Tl3VO(CO3)(O2)2 (Cm); ML-r2SCAN (remark: without LO-TO splitting); highest phonon wavenumber at q = 0 (without LO–TO splitting) 1536 1/cm
Cd₃Al₂As₄ (C2/c, #15); ML-r2SCAN+rVV10 (remark: without LO-TO splitting); highest phonon wavenumber at q = 0 (without LO–TO splitting) 357 1/cm
VO₃ (C2/m, #12); ML-r2SCAN+U+rVV10 (remark: without LO-TO splitting); highest phonon wavenumber at q = 0 (without LO–TO splitting) 1574 1/cm
Cs₂Na₄TeP₂Se₈ (I4̄2m, #121); ML-r2SCAN+rVV10 (remark: without LO-TO splitting); highest phonon wavenumber at q = 0 (without LO–TO splitting) 425 1/cm